Machine-learning estimates, not calculations

- monoclinic HfO₂ (P2₁/c), (Al_Hf + Se_O) complex: ML-predicted HSE06 (remark: shallow levels aren't counted) transition level above valence band (+5/+3) 0.95 eV